Surrogate-model predictions

{"compound": "cubic ThN (111) covered by cubic HfN (100)", "method": "ML-r²SCAN+rVV10", "ideal work of separation [J/m2]": 2.7}
{"compound": "trigonal MgAl2C2 (0001) covered by FeB-type ZrGe (001)", "method": "ML-r²SCAN+rVV10", "remark": "this method failed a lab check: work of separation", "ideal work of separation [J/m2]": 1.4}
{"compound": "cubic NiAl (110) covered by η′-Cu6Sn5 (100)", "method": "ML-r²SCAN+rVV10", "ideal work of separation [J/m2]": 2.1}
{"compound": "RuAl(110) on TiO2(001) (anatase structure)", "method": "ML-r²SCAN+rVV10", "remark": "this method failed a lab check: a work of adhesion's change between two substrates", "ideal work of separation [J/m2]": 1.6}